Surrogate-model predictions

ML-predicted HSE06 predicts that one C atom in an interstitial position paired with Pd substituting for Si at nearest-neighbour distance in Si-I has a complex binding energy for total charge +1 of 1.42 eV.
ML-HSE06 predicts that the O_N-V_O complex in orthorhombic Si2N2O has a binding energy with pair and constituents neutral of 0.88 eV.
ML-estimated HSE06 predicts that a nearest-neighbor pair of P at an O site and N in place of one O atom in monoclinic HfO2 has a pair binding energy for a Fermi level at mid-gap of 0.83 eV.
ML-estimated HSE06 predicts that an empty N lattice site with Hf occupying one Si site as its nearest neighbour in β-Si3N4 has a binding energy with pair and constituents neutral of 1.78 eV.
ML-estimated HSE06 gives Al at a site normally held by In next to a single B atom replacing In in cubic In2O3 a charge-conserving binding energy for Al_In(+1) + B_In(+1) → Al_In–B_In(+2) of 0.27 eV.
surrogate HSE06 predicts that F on O's site next to interstitial C in theta-Al2O3 has an energy gain upon F_O(+1) + C_i(+1) → F_O–C_i(+2) of -0.46 eV.
surrogate HSE06 gives C(Al) diffusing via V(Al) [-2] in wurtzite AlN a diffusion barrier of 3.33 eV.
ML-predicted HSE06 gives a missing tungsten atom next to a lithium interstitial in 2H-WS2 (remark: shallow levels aren't counted) a transition level above valence band (-1/-2) of 0.78 eV.
surrogate HSE06 predicts that a complex of substitutional carbon on the oxygen sublattice and molybdenum in place of one germanium atom in hexagonal GeO2 has a fixed-charge binding energy for C_O(+1) + Mo_Ge(+2) → C_O–Mo_Ge(+3) of 0.07 eV.
surrogate HSE06 gives Hf at a site normally held by C with the F_Si substitutional defect as its nearest neighbour in 4H-SiC in P63mc a pair binding energy at total charge 0 of 3.42 eV.
ML-predicted HSE06 predicts that the 1NN complex of the Mg_Mo substitutional defect with Ga substituting for Mo in 2H-MoS2 (remark: shallow levels aren't counted) has a -1/-2 charge-state transition energy above the VBM of 0.54 eV.
ML-HSE06 predicts that Mo on Hf's site next to Re on Si's site in hafnon, HfSiO4 (remark: shallow levels aren't counted) has a transition level above valence band (+2/+1) of 2.81 eV.
surrogate HSE06 gives the 1NN complex of a single F interstitial with O occupying one C site in diamond a binding energy (positive if they attract) (O_C(-1) + F_i(-1) → O_C–F_i(-2)) of 1.05 eV.
estimated HSE06 gives the Hf_Ga-P_O pair in β-Ga2O3 an energy gain upon Hf_Ga(+1) + P_O(+1) → Hf_Ga–P_O(+2) of -0.65 eV.
ML-estimated HSE06 gives a Be_La substitution paired with hafnium replacing a lanthanum atom in hexagonal La2O3 a binding energy in the neutral charge state of 4.29 eV.
ML-estimated HSE06 predicts that an interstitial Fe atom with Ga occupying one P site as its nearest neighbour in zinc-blende InP (remark: shallow levels aren't counted) has a transition level below conduction band (0/-1) of 0.14 eV.
ML-HSE06 gives the V_O-H_i pair in α-quartz SiO2 in P3221 (remark: shallow levels aren't counted) a transition level below conduction band (+3/+1) of 6.48 eV.
surrogate HSE06 predicts that a nearest-neighbor pair of a H atom at an interstitial site and a Be atom occupying a Hf site in HfZrO4 in Pc (an ordered alloy) has a defect-pair binding energy for Be_Hf(-2) + H_i(-1) → Be_Hf–H_i(-3) of 0.16 eV.
surrogate HSE06 predicts that the S_O substitutional defect in the first coordination shell of one H atom in an interstitial position in monoclinic ZrO2 has a pair binding energy (S_O(0) + H_i(+1) → S_O–H_i(+1)) of 0.31 eV.
ML-predicted HSE06 gives strontium in place of one boron atom beside chlorine in place of one nitrogen atom in bulk hexagonal BN (remark: shallow levels aren't counted) a thermodynamic +1/0 level above the valence band of 4.24 eV.
ML-HSE06 predicts that substitutional Sn on the Si site and the Ta-on-Zr substitution side by side in zircon, ZrSiO4 (remark: shallow levels aren't counted) has a 0/-1 thermodynamic level (from VBM) of 5.41 eV.
estimated HSE06 predicts that the nearest-neighbour pair of Cu on the Ga sublattice and Fe at an interstitial site in zinc-blende GaAs has a neutral-state association energy of 1.38 eV.
ML-estimated r2SCAN predicts that Be migration by the vacancy mechanism in TiO2 in I41/amd (anatase, on Ti's site, paired with a vacancy of Ti, charge -6) has a rate-limiting migration barrier of 1.91 eV.
surrogate HSE06 gives the Lu_Zn-S_O pair in B4 ZnO a defect-pair binding energy for Lu_Zn(+1) + S_O(0) → Lu_Zn–S_O(+1) of -0.22 eV.